Crystal & Space group & System & Functional & Remark & Result \\
\hline
Zn3BeSe4 & I-42m, no. 121 & Zn_Se, in the growth limit that most favours this defect & ML-r2SCAN with HSE06 band edges & further charges may be stable & formation energy with Fermi level at valence band top (charge +2) 0.0 eV \\
TiP2O7 & C2/c & neutral O vacancy, O-rich & ML-DFT-r2SCAN & - & unrelaxed formation energy 5.0 eV \\
Sc2Nb18In8Co3Ir3 & Amm2 & - & ML-DFT-r2SCAN & - & daylight through a 10 nm film 18 % \\
Au6ZnGa2 & C2/m & - & ML-DFT-r2SCAN & - & reflectance (650 nm) 78 % \\